Neural-network predictions (not first-principles results):

When Co(0001) on GaN(10−10) (wurtzite structure) is calculated with ML-r2SCAN+rVV10 (remark: this method failed a lab check), the W_sep is 2.28 J/m2.

We ran ML-r2SCAN+rVV10 on Pd(001) in contact with Sn-terminated Zr2SnC(0001) (remark: this method failed a lab check) and found that its W_sep is 3.98 J/m2.

When Al(001) in contact with NiSi2(111) is calculated with ML-r2SCAN+rVV10 (remark: this method failed a lab check), the W_sep is 2.00 J/m2.

When Ni(111) on PbF2(111) (fluorite structure) is calculated with ML-r2SCAN+rVV10 (remark: this method failed a lab check), the W_sep is 0.82 J/m2.

We ran ML-r2SCAN+rVV10 on Al(001) in contact with Ta2C(0001) (remark: this method failed a lab check) and found that its W_sep is 4.24 J/m2.

We ran ML-r2SCAN+rVV10 on Os(0001) in contact with CoO-terminated PtCoO2(01−11) (remark: this method failed a lab check) and found that its W_sep is 2.95 J/m2.

When Pt(111) on Nb-ended NbB2(0001) (aluminium diboride structure) is calculated with ML-r2SCAN+rVV10 (remark: this method failed a lab check), the W_sep is 5.97 J/m2.

We ran ML-r2SCAN+rVV10 on Ni(001) in contact with AlN(11−20) (remark: this method failed a lab check) and found that its W_sep is 2.53 J/m2.

We ran ML-r2SCAN+rVV10 on Cu3Au(111) in contact with NaCl(110) (remark: this method failed a lab check) and found that its W_sep is 0.51 J/m2.

When Ca(111) on NiSi(011) (MnP structure) is calculated with ML-r2SCAN+rVV10 (remark: this method failed a lab check), the W_sep is 2.54 J/m2.

We ran ML-r2SCAN+rVV10 on CoAl(110) in contact with MoO2(010) (remark: this method failed a lab check) and found that its W_sep is 2.00 J/m2.

When Mo(110) in contact with AlN(10−10) is calculated with ML-r2SCAN+rVV10 (remark: this method failed a lab check), the W_sep is 2.98 J/m2.

We ran ML-r2SCAN+rVV10 on Na(110) in contact with α-cristobalite-type SiO2(101) (remark: this method failed a lab check) and found that its W_sep is 0.20 J/m2.

When In(101) on CaCO3(10−14) (calcite structure) is calculated with ML-r2SCAN+rVV10 (remark: this method failed a lab check), the W_sep is 0.37 J/m2.

We ran ML-r2SCAN+rVV10 on Ir(111) in contact with Ga-terminated Ti2GaC(0001) (remark: this method failed a lab check) and found that its W_sep is 4.33 J/m2.

We ran ML-r2SCAN+rVV10 on Ni(001) in contact with SrO(001) (remark: this method failed a lab check) and found that its W_sep is 1.19 J/m2.